A fitted model's guesses for possibly hypothetical materials (not calculations)

Calculations on ZrOS (No. 129) with ML-r2SCAN meta-GGA yield a shear modulus G of 98 GPa.
Calculations on Sr2AuGeSi2 (Fmmm) with ML-r2SCAN meta-GGA yield a shear modulus G of 48.9 GPa.
With ML-r2SCAN+rVV10, we obtain for Ni3Sn6Te6Se2 (No. 2) a shear modulus G of 28.0 GPa.
With ML-r2SCAN meta-GGA, we obtain for In7PtGe2 (No. 156) a shear modulus G of 16.6 GPa.
Calculations on Ag2Zn2MgSiTe6 (No. 1) with ML-r2SCAN meta-GGA yield a shear modulus G of 17.5 GPa.
With ML-r2SCAN meta-GGA, we obtain for Ba6Ti3Al8Pb3N18 (No. 2) a shear modulus G of 50 GPa.
With ML-r2SCAN+rVV10, we obtain for Fe6IrO12 (R-3) a shear modulus G of 76 GPa.
Calculations on CaPdOTe (No. 129) with ML-r2SCAN meta-GGA yield a shear modulus G of 21.5 GPa.